{"compound": "Ag3TaS4", "space_group": "No. 215", "system": "N at the S position (NS)", "method": "ML-HSE06", "remark": "further charges may be stable", "transition level above valence band (0/-1) [eV]": 0.76}